Estimates for ideal, clean interfaces

Calculations on NbAs(001) deposited on LaPd3(110) with ML-r²SCAN+rVV10 yield a separation work of 3.5 J m-2. Calculations on Rb2S(111) deposited on cubic HfO2(111) with ML-r²SCAN+rVV10 yield a separation work of 0.3 J m-2. Calculations on Na2Se(110) deposited on hexagonal CdS(11-20) with ML-r²SCAN+rVV10 yield a separation work of 0.5 J m-2. With ML-r²SCAN+rVV10, we obtain for Fd-3m Bi2Ir2O7(110) on Pm-3m TbHg(110) a separation work of 4.1 J m-2. With ML-r²SCAN+rVV10, we obtain for Nb(110) deposited on InGaP2(112) [zincblende (110)] (remark: this method failed a lab check: work of separation) a separation work of 2.8 J m-2. With ML-r²SCAN+rVV10, we obtain for Pm-3m NbRh3(100) on Imma Zn2SnO4(001) [spinel (100)] (remark: this method failed a lab check: work of separation) a separation work of 2.7 J m-2. Calculations on CuPd(110) on Mo-ended MoB2(0001) (rhombohedral MoB2 structure) with ML-r²SCAN+rVV10 (remark: this method has passed no lab check, and failed one on pairs that react) yield an ideal work of separation (W_sep) of 4.3 J m-2. Calculations on Ti2O(0001) deposited on SrAs(10-10) with ML-r²SCAN+rVV10 (remark: this method failed a lab check: work of separation) yield a separation work of 2.4 J m-2. With ML-r²SCAN+rVV10, we obtain for P63/mmc Zr(0001) on Cmc21 SrBi2Ta2O9(110) (remark: this method failed a lab check: work of separation) a separation work of 3.4 J m-2. With ML-r²SCAN+rVV10, we obtain for I-42d CuInSe2(110) on P4/nmm LaOF(100) a separation work of 1.1 J m-2. With ML-r²SCAN+rVV10, we obtain for Fm-3m CoSi2(110) on Fm-3m Ca(110) a separation work of 3.1 J m-2. With ML-r²SCAN+rVV10, we obtain for CuZn(110) on top of MgSiN2(100) (remark: this method failed its lab check) an ideal work of separation (W_sep) of 1.6 J m-2. With ML-r²SCAN+rVV10, we obtain for Ce(111) on top of HfGeO4(112) (remark: this method failed a lab check: a work of adhesion's change between two substrates) an ideal work of separation (W_sep) of 3 J m-2. Calculations on Zr2Ni(110) deposited on PrBr3(11-20) with ML-r²SCAN+rVV10 (remark: this method failed a lab check: work of separation) yield a separation work of 1.1 J m-2. Calculations on Ca4Bi2O(001) deposited on InGaO3(10-12) with ML-r²SCAN+rVV10 yield a separation work of 1.2 J m-2. With ML-r²SCAN+rVV10, we obtain for Co2MnSi(111) deposited on Ti2GaC(0001) a separation work of 4.7 J m-2. With ML-r²SCAN+rVV10, we obtain for Pm-3m KZnF3(100) on Fm-3m PbSe(100) a separation work of 0.5 J m-2. With ML-r²SCAN+rVV10, we obtain for NiGe(011) deposited on CrB(111) a separation work of 2.9 J m-2. With ML-r²SCAN+rVV10, we obtain for tetragonal YSi2(001) deposited on CoAl(110) a separation work of 3.3 J m-2. With ML-r²SCAN+rVV10, we obtain for ScRh3(111) deposited on Bi2Te2Se(0001) (remark: this method failed a lab check: work of separation) a separation work of 1.7 J m-2. With ML-r²SCAN+rVV10, we obtain for AuZn(110) deposited on ZrH2(101) a separation work of 2.1 J m-2. With ML-r²SCAN+rVV10, we obtain for Fm-3m YP(100) on C2221 BaNb2O6(001) (remark: this method failed a lab check: work of separation) a separation work of 1.2 J m-2. With ML-r²SCAN+rVV10, we obtain for NiAl(110) on top of RuB2(210) (remark: this method has passed no lab check, and failed one on pairs that react) an ideal work of separation (W_sep) of 3.2 J m-2. With ML-r²SCAN+rVV10, we obtain for C2/m CuAl(001) on Fm-3m LiBr(100) (remark: this method failed a lab check: work of separation) a separation work of 0.5 J m-2.